Surrogate-model predictions

β-Ga2O3 in C2/m, Mo at a site normally held by Ga paired with Mg substituting for Ga at nearest-neighbour distance; ML-estimated HSE06; pair binding energy for a Fermi level at the conduction band's bottom 0.02 eV